Estimated by a model fitted to DFT

ML-estimated HSE06 gives Cu on Ge's site next to F on O's site in rutile GeO2 (P42/mnm) a binding energy (neutral defects, > 0 is attractive) of 4.06 eV.